Estimates for ideal, clean interfaces

Calculations on Ba3SiO5 (112) on top of InAs (110) with ML-r2SCAN+rVV10 yield an ideal work of separation (W_sep) of 0.5 J m-2.

Calculations on Im-3m W(110) on C2/m BaBiO3(010) with ML-r2SCAN+rVV10 (remark: this method failed a lab check: work of separation) yield an ideal work of separation (W_sep) of 3.4 J m-2.

Calculations on DyH2 (111) on top of Na (110) with ML-r2SCAN+rVV10 yield an ideal work of separation (W_sep) of 0.6 J m-2.

Calculations on Ga2Te5 (100) on top of SrMg2As2 (10-11) with ML-r2SCAN+rVV10 yield an ideal work of separation (W_sep) of 0.4 J m-2.